monoclinic AlI₂Cl(001) slab in C2/m / ML-r2SCAN+rVV10 / specific surface energy: 0.1 J/m2
In31MoTe16S32 in Cm, (20-1) surface / ML-r2SCAN+rVV10 / specific surface energy: 0.5 J/m2